{"formula": "Li3Ge", "sg": "Fm-3m", "xc": "ML-PBEsol with spin–orbit coupling", "intrinsic resistivity at 300 K [μΩ cm]": 19.8}
{"formula": "orthorhombic La16Te3S9", "sg": "Cmmm, orthorhombic", "xc": "ML-DFT (PBEsol)", "intrinsic resistivity at 300 K [μΩ cm]": 91}
{"formula": "monoclinic KTi4O6", "sg": "P2_1/m, monoclinic", "xc": "ML-DFT (PBEsol)", "intrinsic resistivity at 300 K [μΩ cm]": 77}
{"formula": "cubic BiTaTe", "sg": "P2_13, cubic", "xc": "ML-PBEsol with spin–orbit coupling", "intrinsic resistivity at 300 K [μΩ cm]": 70}
{"formula": "Sr10Ca5Ge3B6", "sg": "P-62m", "xc": "ML-DFT (r2SCAN)", "intrinsic resistivity at 300 K [μΩ cm]": 106}
{"formula": "tetragonal Ca4In7Cu4Sb3P2", "sg": "I4/mmm, tetragonal", "xc": "ML-PBEsol with spin–orbit coupling", "intrinsic resistivity at 300 K [μΩ cm]": 35.3}
{"formula": "rhombohedral GaGePo", "sg": "R-3m, rhombohedral", "xc": "ML-DFT (r2SCAN)", "intrinsic resistivity at 300 K [μΩ cm]": 53}
{"formula": "orthorhombic Ti2PtGe4", "sg": "Cmcm, orthorhombic", "xc": "ML-DFT (r2SCAN)", "intrinsic resistivity at 300 K [μΩ cm]": 55}
{"formula": "cubic plutonium arsenide (PuAs)", "sg": "Fm-3m, cubic", "xc": "ML-DFT (PBEsol)", "intrinsic resistivity at 300 K [μΩ cm]": 45.5}
{"formula": "BaTc4Bi2Mo2Pt3", "sg": "Fm-3m", "xc": "ML-DFT (r2SCAN)", "intrinsic resistivity at 300 K [μΩ cm]": 109}
{"formula": "Ta5Pd2", "sg": "Pmn21", "xc": "ML-PBEsol with spin–orbit coupling", "intrinsic resistivity at 300 K [μΩ cm]": 96}
{"formula": "trigonal LaAlGe9B2Rh2", "sg": "P3m1, trigonal", "xc": "ML-DFT (r2SCAN)", "intrinsic resistivity at 300 K [μΩ cm]": 63}
{"formula": "Ta7S12", "sg": "P-31m", "xc": "ML-DFT (r2SCAN)", "intrinsic resistivity at 300 K [μΩ cm]": 207}
{"formula": "orthorhombic La3ZrCu4P4S4", "sg": "Pmc2_1, orthorhombic", "xc": "ML-PBEsol with spin–orbit coupling", "intrinsic resistivity at 300 K [μΩ cm]": 59}
{"formula": "orthorhombic ScPdGe", "sg": "Pnma, orthorhombic", "xc": "ML-DFT (r2SCAN)", "intrinsic resistivity at 300 K [μΩ cm]": 49}
{"formula": "FeCoSi", "sg": "C2/m", "xc": "ML-DFT (r2SCAN)", "intrinsic resistivity at 300 K [μΩ cm]": 24.7}